Surrogate-model predictions

We ran surrogate r2SCAN on interstitial N, q = +1 in HfO2 (polar orthorhombic) and found that its energy barrier for diffusion (excluding formation) is 1.28 eV.